# Predictions of a model fitted to DFT for materials that may not exist (not calculations)

amorphous Sc₀.₈Ta₀.₂O₁.₇/single-layer MoS₂ interface | ML-r²SCAN with hybrid band edges (remark: a learned potential made the glass; this method failed a lab check) | CBO (Sc₀.₈Ta₀.₂O₁.₇ − MoS₂) 2.4 eV
amorphous Al₀.₈Sr₀.₂O₁.₀₂N₀.₂₅/GaN interface | ML-r²SCAN with hybrid band edges (remark: a learned potential made the glass; this method failed a lab check) | CBO (Al₀.₈Sr₀.₂O₁.₀₂N₀.₂₅ − GaN) 2.0 eV
amorphous Ta₀.₆Zn₀.₄O₁.₆₃P₀.₁₈/InGaP₂ interface | ML-r²SCAN with hybrid band edges (remark: a learned potential made the glass; this method failed a lab check) | CBO (Ta₀.₆Zn₀.₄O₁.₆₃P₀.₁₈ − InGaP₂) 1.5 eV
amorphous Ge₀.₆Mg₀.₄O₁.₆/single-layer WS₂ interface | ML-r²SCAN with hybrid band edges (remark: a learned potential made the glass; this method failed a lab check) | CBO (Ge₀.₆Mg₀.₄O₁.₆ − WS₂) 0.9 eV
amorphous Hf₀.₉Lu₀.₁O₁.₉₅/single-layer WSe₂ interface | ML-r²SCAN with hybrid band edges (remark: a learned potential made the glass; this method failed a lab check) | CBO (Hf₀.₉Lu₀.₁O₁.₉₅ − WSe₂) 1.6 eV
amorphous Zr₀.₆Ta₀.₄O₂.₂/InGaAs₂ interface | ML-r²SCAN with hybrid band edges (remark: a learned potential made the glass; this method failed a lab check) | CBO (Zr₀.₆Ta₀.₄O₂.₂ − InGaAs₂) 2.2 eV
amorphous Zr₀.₉Be₀.₁S₁.₉/GaN interface | ML-r²SCAN with hybrid band edges (remark: a learned potential made the glass; this method failed a lab check) | CBO (Zr₀.₉Be₀.₁S₁.₉ − GaN) 0.7 eV
amorphous In₂O₃/4H-SiC interface | ML-r²SCAN with hybrid band edges (remark: a learned potential made the glass; this method failed a lab check) | CBO (In₂O₃ − 4H-SiC) -1.8 eV
amorphous Al₀.₇Si₀.₃O₁.₆₅/Si interface | ML-r²SCAN with hybrid band edges (remark: a learned potential made the glass; this method failed a lab check) | CBO (Al₀.₇Si₀.₃O₁.₆₅ − Si) 1.9 eV
amorphous B₀.₈Sr₀.₂O₁.₄/GaN interface | ML-r²SCAN with hybrid band edges (remark: a learned potential made the glass; this method failed a lab check) | CBO (B₀.₈Sr₀.₂O₁.₄ − GaN) 3.5 eV
amorphous Hf₀.₈Ca₀.₂O₁.₈/single-layer WSe₂ interface | ML-r²SCAN with hybrid band edges (remark: a learned potential made the glass; this method failed a lab check) | CBO (Hf₀.₈Ca₀.₂O₁.₈ − WSe₂) 2.1 eV
amorphous Hf2Ta2O9 on monolayer WS2 | ML-r²SCAN with hybrid band edges (remark: a learned potential made the glass; this method failed a lab check) | CBO (Hf₂Ta₂O₉ − WS₂) 1.1 eV